ML estimates for known or invented materials (not calculations).

Task: estimate the ML-r2SCAN meta-GGA result for a (110)-oriented surface of Mo4CH2 (Pbam).
Answer: specific surface energy 2.6 J m-2